{"compound": "1L InSe/AuAl₂ (111)", "method": "ML-r2SCAN+rVV10 with HSE06 band edges", "remark": "this method failed a lab check", "barrier height ΦBn [eV]": 0.19}
{"compound": "monolayer HfS2 on Sc(0001)", "method": "ML-r2SCAN+rVV10 with HSE06 band edges", "remark": "this method failed a lab check", "barrier height ΦBn [eV]": 0.34}
{"compound": "1L BiOBr/CuZn (110)", "method": "ML-r2SCAN+rVV10 with HSE06 band edges", "remark": "this method failed a lab check", "barrier height ΦBn [eV]": -0.25}
{"compound": "1L MoSSe (Se side down)/CoSi₂ (111)", "method": "ML-r2SCAN+rVV10 with HSE06 band edges", "remark": "this method failed a lab check", "barrier height ΦBn [eV]": 1.41}
{"compound": "monolayer Bi2Se3 on Co(0001)", "method": "ML-r2SCAN+rVV10 with HSE06 band edges", "remark": "this method failed a lab check", "barrier height ΦBn [eV]": -0.80}
{"compound": "1L ZrNCl/Pt (100)", "method": "ML-r2SCAN+rVV10 with HSE06 band edges", "remark": "this method failed a lab check", "barrier height ΦBn [eV]": 0.51}
{"compound": "1L GeS/ZrN (100)", "method": "ML-r2SCAN+rVV10 with HSE06 band edges", "remark": "this method failed a lab check", "barrier height ΦBn [eV]": 0.38}
{"compound": "1L GaTe/HfTe₂", "method": "ML-r2SCAN+rVV10 with HSE06 band edges", "remark": "this method failed a lab check", "barrier height ΦBn [eV]": 1.28}
{"compound": "1L α-In₂Se₃ (octahedral In down)/Ru (112̄0)", "method": "ML-r2SCAN+rVV10 with HSE06 band edges", "remark": "this method failed a lab check", "barrier height ΦBn [eV]": -0.05}
{"compound": "1L arsenene/AuAl₂ (111)", "method": "ML-r2SCAN+rVV10 with HSE06 band edges", "remark": "this method failed a lab check", "barrier height ΦBn [eV]": 0.64}
{"compound": "1L Bi₂Te₃/Sn (100)", "method": "ML-r2SCAN+rVV10 with HSE06 band edges", "remark": "this method failed a lab check", "barrier height ΦBn [eV]": -0.65}
{"compound": "1L α-In₂Se₃ (octahedral In down)/Pt₃Sn (111)", "method": "ML-r2SCAN+rVV10 with HSE06 band edges", "remark": "this method failed a lab check", "barrier height ΦBn [eV]": -0.31}
{"compound": "1L MoSSe (S side down)/PtTe", "method": "ML-r2SCAN+rVV10 with HSE06 band edges", "remark": "this method failed a lab check", "barrier height ΦBn [eV]": 0.55}
{"compound": "1L SnSe/Ga (010)", "method": "ML-r2SCAN+rVV10 with HSE06 band edges", "remark": "this method failed a lab check", "barrier height ΦBn [eV]": 0.71}
{"compound": "monolayer ZrSe2 on Tl(0001)", "method": "ML-r2SCAN+rVV10 with HSE06 band edges", "remark": "this method failed a lab check", "barrier height ΦBn [eV]": 0.21}
{"compound": "monolayer GaSe on Pd(111)", "method": "ML-r2SCAN+rVV10 with HSE06 band edges", "remark": "this method failed a lab check", "barrier height ΦBn [eV]": 1.23}